Surrogate-model predictions

According to surrogate r2SCAN+rVV10, a LiZn(110)/Ag2O(110) stack (remark: this method failed a lab check: work of separation) has a work of separation (WoS) of 2.83 J m-2.

At the surrogate r2SCAN+rVV10 level, a MnPt(001)/Al(110) stack shows a work of separation (WoS) of 3.64 J m-2.

At the surrogate r2SCAN+rVV10 level, a NbGe2(10-10)/BaGeF6(01-12) stack (remark: this method failed a lab check: work of separation) shows a work of separation (WoS) of 0.79 J m-2.

At the surrogate r2SCAN+rVV10 level, an Ag(111)/Ir(100) stack shows a work of separation (WoS) of 3.52 J m-2.

According to surrogate r2SCAN+rVV10, a V3B4(001)/ScSb(100) stack has a work of separation (WoS) of 3.58 J m-2.

According to surrogate r2SCAN+rVV10, a Cu6Sn5(001)/ErMg(110) stack has a work of separation (WoS) of 2.59 J m-2.

At the surrogate r2SCAN+rVV10 level, a K2PtS2(001)/BaAgSb(0001) stack shows a work of separation (WoS) of 0.92 J m-2.

At the surrogate r2SCAN+rVV10 level, a Pd(100)/PdTe2(0001) stack shows a work of separation (WoS) of 2.48 J m-2.

According to surrogate r2SCAN+rVV10, an Ir3Si(110)/Ni3Sn4(20-1) stack has a work of separation (WoS) of 3.68 J m-2.

According to surrogate r2SCAN+rVV10, a MnPt(001)/Fe(110) stack has a work of separation (WoS) of 4.44 J m-2.

According to surrogate r2SCAN+rVV10, Ca(111) bonded to HfO2(100) (polar orthorhombic hafnia structure) (remark: this method failed a lab check: a work of adhesion's change between two substrates) has an interfacial cleavage energy of 1.67 J m-2.

At the surrogate r2SCAN+rVV10 level, a PtF4(100)/HfS2(0001) stack shows a work of separation (WoS) of 0.23 J m-2.

At the surrogate r2SCAN+rVV10 level, P6/mmm TaB2(10-11) on R3m NiS(11-20) shows a work of separation (WoS) of 1.98 J m-2.

At the surrogate r2SCAN+rVV10 level, a W2B(211)/BaSnO3(110) stack (remark: this method failed a lab check: work of separation) shows a work of separation (WoS) of 2.82 J m-2.

According to surrogate r2SCAN+rVV10, a Cu3Au(111)/CuAu(001) stack has a work of separation (WoS) of 3.15 J m-2.

At the surrogate r2SCAN+rVV10 level, Ibam Ba2ZnSb2(011) on R-3c LaAlO3(10-14) shows a work of separation (WoS) of 1.09 J m-2.

According to surrogate r2SCAN+rVV10, a LaRhO3(001)/Co3O4(110) stack has a work of separation (WoS) of 2.66 J m-2.

At the surrogate r2SCAN+rVV10 level, a MgH2(100)/SrTiO3(100) stack shows a work of separation (WoS) of 0.9 J m-2.

At the surrogate r2SCAN+rVV10 level, Sr(001) bonded to TiSi2(010) (C54 structure) (remark: this method has passed no lab check, and failed one on pairs that react) shows an interfacial cleavage energy of 1.83 J m-2.

At the surrogate r2SCAN+rVV10 level, a NbAs(101)/NiAs(10-11) stack shows a work of separation (WoS) of 3.01 J m-2.

At the surrogate r2SCAN+rVV10 level, a MgAu(111)/CdAs2(100) stack (remark: this method failed a lab check: work of separation) shows a work of separation (WoS) of 1.36 J m-2.

At the surrogate r2SCAN+rVV10 level, a fcc Co(111)/NiSi2(110) stack shows a work of separation (WoS) of 3.82 J m-2.

According to surrogate r2SCAN+rVV10, a VB(001)/Ca3WO6(10-1) stack (remark: this method failed a lab check: work of separation) has a work of separation (WoS) of 1.94 J m-2.

At the surrogate r2SCAN+rVV10 level, a ScRh3(100)/Ta2N(0001) stack shows a work of separation (WoS) of 6.61 J m-2.

At the surrogate r2SCAN+rVV10 level, P4/mbm Mo3B2(100) on Fd-3m LaMg2(100) shows a work of separation (WoS) of 3.27 J m-2.

According to surrogate r2SCAN+rVV10, Sb(0001) on TiSi2(010) (C49 structure) (remark: this method has passed no lab check, and failed one on pairs that react) has an interfacial cleavage energy of 0.96 J m-2.

According to surrogate r2SCAN+rVV10, a Zn2V2O7(021)/PaOBr3(10-1) stack has a work of separation (WoS) of 0.24 J m-2.

At the surrogate r2SCAN+rVV10 level, a CuGaO2(01-12)/ZnCl2(100) stack shows a work of separation (WoS) of 0.83 J m-2.

According to surrogate r2SCAN+rVV10, a ZnIn2Te4(001)/cubic GeTe(110) stack has a work of separation (WoS) of 0.57 J m-2.

At the surrogate r2SCAN+rVV10 level, Ir(001) bonded to HfSiO4(100) (zircon type) (remark: this method failed a lab check: a work of adhesion's change between two substrates) shows an interfacial cleavage energy of 1.12 J m-2.

According to surrogate r2SCAN+rVV10, a SiC2N4(100)/BaHBr(001) stack has a work of separation (WoS) of 0.49 J m-2.

At the surrogate r2SCAN+rVV10 level, Pm-3n Cr3Si(100) on P4/nmm AgLaOS(001) (remark: this method failed a lab check: work of separation) shows a work of separation (WoS) of 2.42 J m-2.